Estimates for ideal, clean interfaces

[estimated r2SCAN+rVV10] tetragonal Ta₄N₅ (100)/fcc Co (100) interface: work per unit area to separate the interface into two free surfaces = 2.7 J m-2
[estimated r2SCAN+rVV10] cubic Ca (110)/orthorhombic LiC (011) interface (remark: this method failed a lab check: work of separation): work per unit area to separate the interface into two free surfaces = 0.8 J m-2
[estimated r2SCAN+rVV10] cubic Mo₃Si (100)/tetragonal ZrH₂ (112) interface: work per unit area to separate the interface into two free surfaces = 3.8 J m-2
[estimated r2SCAN+rVV10] Fm-3m Rb2TeCl6(110) on F-43m InP(110): work per unit area to separate the interface into two free surfaces = 0.3 J m-2
[estimated r2SCAN+rVV10] orthorhombic MgSiN₂ (010)/tetragonal Ba₃SiO₅ (001) interface: work per unit area to separate the interface into two free surfaces = 1.5 J m-2
[estimated r2SCAN+rVV10] face-centered cubic Ni (111)/tetragonal VNi₃ (001) interface: work per unit area to separate the interface into two free surfaces = 5.4 J m-2
[estimated r2SCAN+rVV10] Fm-3m Ni(111) on Im-3m Mo(110): work per unit area to separate the interface into two free surfaces = 5.3 J m-2
[estimated r2SCAN+rVV10] cubic TmAu (111)/cubic LaB₆ (111) interface: work per unit area to separate the interface into two free surfaces = 2.1 J m-2
[estimated r2SCAN+rVV10] α-Ti₃SiC₂ (101̄2)/monoclinic Co₂Al₉ (001) interface: work per unit area to separate the interface into two free surfaces = 3.2 J m-2
[estimated r2SCAN+rVV10] orthorhombic HfSi₂ (001)/orthorhombic Rb₂S₃ (010) interface (remark: this method failed a lab check: work of separation): work per unit area to separate the interface into two free surfaces = 1.5 J m-2
[estimated r2SCAN+rVV10] α-Al (111)/hexagonal YGa₂ (112̄0) interface: work per unit area to separate the interface into two free surfaces = 2 J m-2
[estimated r2SCAN+rVV10] B2 TiRe (100)/orthorhombic Zr₃AlN (001) interface: work per unit area to separate the interface into two free surfaces = 5.4 J m-2
[estimated r2SCAN+rVV10] P63/mmc NiSb(10-10) on R-3m PtCoO2(0001): work per unit area to separate the interface into two free surfaces = 3.5 J m-2
[estimated r2SCAN+rVV10] Pbca ZnSb(010) on I4/mmm Sr2TiO4(001): work per unit area to separate the interface into two free surfaces = 0.4 J m-2
[estimated r2SCAN+rVV10] Fm-3m Pt(111) on Pm-3m BaMoO3(100): work per unit area to separate the interface into two free surfaces = 2.1 J m-2
[estimated r2SCAN+rVV10] trigonal Co₂AlSi₂ (0001)/rhombohedral As (0001) interface: work per unit area to separate the interface into two free surfaces = 0.8 J m-2